Values estimated by a neural network for materials that may not exist (not simulated directly).

Calculations on the (1-10) surface of Li2Mn3Si2O8 in P1 (from the bulk band edges) with ML-hybrid DFT (HSE06) yield an IP of 5.7 eV.
Calculations on the amorphous HfO2–crystalline W3MoN4 interface with ML-DFT (r2SCAN) (remark: a learned potential made the glass; this method failed a lab check) yield a gate electrode EWF of 4.8 eV.